## SrNi2Sn2 (Fddd, #70)
ML-GGA-PBEsol results
modulus of rigidity: 25.6 GPa

## Zn17FeRh (R-3m, #166)
ML-r²SCAN results
ρ(300 K): 25.9 μΩ-cm

## La3GaSb4 (P2/m, #10)
ML-r2SCAN+rVV10 results
predicted VBM–CBM gap: 0.00 eV

## MgCoGe3S5 (Cm, #8)
ML-r2SCAN+rVV10 results
modulus of rigidity: 25.7 GPa

## Pd2ZnGeSe4 (I-42m, #121)
ML-r2SCAN+rVV10 results
modulus of rigidity: 14.1 GPa

## AgPtInO4 (P-1, #2), at 300 K
ML-r²SCAN results
lattice thermal conductivity κl in the absence of isotopic disorder: 6.2 W m⁻¹ K⁻¹

## GeO2(10-10) [P3121]/Ca3VN3(001) [Cmcm] heterojunction
ML-r2SCAN+rVV10 with HSE06 band edges results
ΔEv (GeO2 relative to Ca3VN3): -3.64 eV

## Sc10As3P3 (P321)
ML-r²SCAN results
heat of formation: -1.28 eV atom⁻¹

## (02-21)-oriented RuOs3Si4 surface (R3, #146)
ML-r²SCAN results
γ_surf: 2.45 J/m²

## Zr on amorphous HfSiO4
ML-r²SCAN results
remark: a learned potential made the glass; this method failed a lab check
effective work function (EWF): 3.91 eV

## RbLi3Nd2S5 (Cmcm), (010) surface
ML-r²SCAN results
γ_surf: 0.37 J/m²

## P7Se10 (R32)
ML-r2SCAN and r2SCAN+rVV10 results
low-frequency dielectric constant: 8.3

## largely disordered Ti3Ir on top of a-ZrO2
ML-r²SCAN results
remark: a learned potential made the glass; this method failed a lab check
effective work function (EWF): 3.67 eV

## C13H13F3O3S (Cc, #9)
ML-r2SCAN+rVV10 results
K0: 11.5 GPa

## KInGa4S8 (P1)
ML-r²SCAN results
heat of formation: -0.95 eV atom⁻¹

## (100)-oriented KTa2Mo2Si8C16 surface (Amm2, #38)
an ML model of the study of adsorption in HSE06+D4 (starting from r2SCAN's structures) results
O adsorption energy (HSE06+D4): 1.14 eV

## In6AsP5 (P31m)
ML-r²SCAN results
ε_elec from r2SCAN: 9.9

## β-Ga0.75Al1.25O3/β-Ga1.75In0.25O3 heterojunction on β-Al0.75Ga1.25O3(001)
an ML model of a dielectric-dependent hybrid+SOC results
remark: this method failed a lab check
ΔEv (β-Al1.25Ga0.75O3 relative to β-In0.25Ga1.75O3): -0.26 eV

## ThGe2O6 (P42/mnm), neutral O vacancy, O-rich
ML-r²SCAN results
defect formation enthalpy ΔHf: 4.77 eV

## Be2Ge2As3P (C2), S on P's site
ML-HSE results
remark: further charges may be stable
(0/+) CTL above the VBM: 1.00 eV

## Nb2PtS5 (C2/m, #12)
ML-r²SCAN results
heat of formation: -1.01 eV atom⁻¹

## Sr3PH3 (P21/c)
ML-r2SCAN+rVV10 results
mh: 1.61 mₑ

## MnSi on AlGaN2(0001)
ML-r²SCAN results
areal energy density of the interface: 2.45 J/m²

## Sr5CSnN2 (P4/mmm, #123)
ML-r2SCAN+rVV10 results
K0: 46.7 GPa